Surrogate-model predictions for known or invented materials (not first-principles results)

* Zr2MgY [P4mm, No. 99]: ML-r²SCAN fraction of daylight transmitted by a 10-nm-thick film 24.1 %